{"compound": "Cu3Au(111)/ML WSSe (S side down) junction", "method": "ML-r²SCAN+rVV10", "work per unit area to rigidly separate the interface [J/m²]": 0.72}
{"compound": "Sc2O(CN2)", "space_group": "Pccn", "system": "Sc vacancy", "method": "ML-r²SCAN with HSE06 band edges", "remark": "further charges may be stable", "(0/-) thermodynamic transition level above the valence band edge [eV]": 0.76}
{"compound": "Zr(0001)/ML SnO junction", "method": "ML-r²SCAN+rVV10 with HSE06 band edges", "remark": "this method failed a lab check", "barrier height ΦBn [eV]": 1.61}
{"compound": "CaLa2B2O7", "space_group": "Pmn21, no. 31", "method": "ML-r2SCAN", "predicted electronic band gap [eV]": 4.75}